Surrogate-model predictions

Calculations on CrSBr(001) deposited on InF3(11-20) with surrogate r2SCAN+rVV10 yield an ideal work of separation (W_sep) of 0.2 J m⁻².
With surrogate r2SCAN+rVV10, we obtain for Ti3AlC2(0001) deposited on AlP(110) (remark: this method failed a lab check: work of separation) an ideal work of separation (W_sep) of 3 J m⁻².
Calculations on Pt3Ge(112) deposited on Ir(110) with surrogate r2SCAN+rVV10 yield an ideal work of separation (W_sep) of 4.4 J m⁻².
With surrogate r2SCAN+rVV10, we obtain for HfTe2(0001) deposited on Mn5Ge3(10-10) an ideal work of separation (W_sep) of 0.7 J m⁻².
With surrogate r2SCAN+rVV10, we obtain for Cu(111) deposited on CaCl2(100) (remark: this method failed a lab check: work of separation) an ideal work of separation (W_sep) of 0.4 J m⁻².
Calculations on C2/m CuAl(001) on Pm-3m ScAl3(110) with surrogate r2SCAN+rVV10 yield an ideal work of separation (W_sep) of 3.2 J m⁻².
With surrogate r2SCAN+rVV10, we obtain for TiSe(10-10) deposited on BiPO4(10-10) (remark: this method failed a lab check: work of separation) an ideal work of separation (W_sep) of 1.3 J m⁻².
With surrogate r2SCAN+rVV10, we obtain for MgAg(111) deposited on GaAs(111)A (remark: this method failed a lab check: work of separation) an ideal work of separation (W_sep) of 1.6 J m⁻².
With surrogate r2SCAN+rVV10, we obtain for TeO3(10-11) deposited on SiO2(101) (I-42d) an ideal work of separation (W_sep) of 2.9 J m⁻².
Calculations on Ca(110) deposited on Bi2SiO5(110) with surrogate r2SCAN+rVV10 (remark: this method failed a lab check: work of separation) yield an ideal work of separation (W_sep) of 2.7 J m⁻².
With surrogate r2SCAN+rVV10, we obtain for Lu2WO6(001) deposited on ZnTe(110) an ideal work of separation (W_sep) of 0.6 J m⁻².
With surrogate r2SCAN+rVV10, we obtain for Pm-3m TiIr3(110) on Fm-3m Ca(100) an ideal work of separation (W_sep) of 2.9 J m⁻².
Calculations on AlN(11-20) deposited on KAgO(101) with surrogate r2SCAN+rVV10 yield an ideal work of separation (W_sep) of 1.1 J m⁻².
Calculations on SrNbO3(101) deposited on CoSn(10-10) with surrogate r2SCAN+rVV10 yield an ideal work of separation (W_sep) of 2.1 J m⁻².
With surrogate r2SCAN+rVV10, we obtain for V2B3(010) deposited on Fe(110) an ideal work of separation (W_sep) of 5.1 J m⁻².
With surrogate r2SCAN+rVV10, we obtain for Pbcm CaNb2O4(100) on Pnma SrSnO3(010) an ideal work of separation (W_sep) of 2.1 J m⁻².
With surrogate r2SCAN+rVV10, we obtain for fcc Co(100) deposited on CoSi(100) an ideal work of separation (W_sep) of 3.8 J m⁻².
Calculations on LaNi2(110) deposited on Sr2SnS4(100) with surrogate r2SCAN+rVV10 (remark: this method failed a lab check: work of separation) yield an ideal work of separation (W_sep) of 2.1 J m⁻².
With surrogate r2SCAN+rVV10, we obtain for GdSb(100) deposited on Tl(0001) an ideal work of separation (W_sep) of 0.9 J m⁻².
With surrogate r2SCAN+rVV10, we obtain for Be(0001) deposited on YScO3(001) (remark: this method failed a lab check: work of separation) an ideal work of separation (W_sep) of 1.7 J m⁻².
With surrogate r2SCAN+rVV10, we obtain for Ni(100) deposited on ThTe(110) an ideal work of separation (W_sep) of 3.2 J m⁻².
Calculations on SrRuO3(100) deposited on cubic TaN(100) with surrogate r2SCAN+rVV10 yield an ideal work of separation (W_sep) of 2.5 J m⁻².
Calculations on Pt3Ge2(100) deposited on PtTe(0001) with surrogate r2SCAN+rVV10 yield an ideal work of separation (W_sep) of 1.6 J m⁻².
Calculations on Pd(111) deposited on BaSiF6(11-20) with surrogate r2SCAN+rVV10 (remark: this method failed a lab check: work of separation) yield an ideal work of separation (W_sep) of 0.4 J m⁻².